Estimates, from a fitted model

# ML-estimated band gap [electron-volts]; ML-estimated Debye temperature [K]; ML-estimated Young's modulus [GPa]; ML-estimated linear thermal expansion coefficient [×10⁻⁶ K⁻¹]; ML-estimated T_m [K]
Rb0.7K0.3LaSe2: 3.1, 199, 48.0, 16.6, 1549
Sr1.53Na0.001Ti0.469O3: 3.2, 440, 154, 12.3, 2147
KRb3ScRu2F13: 2.5, 271, 47.4, 21.8, 984
Ga0.1Si0.9: 1.0, 527, 135, 4.5, 1197
Ti3SO7: 2.7, 468, 110, 10.3, 1439
BaSmClO2: 4.9, 295, 95, 12.6, 2032
Ga0.6In0.4Nb4S8 (space group F-43m): 0.12, 320, 104, 10.4, 1617
BaErAgO3: 3.3, 281, 104, 9.7, 1732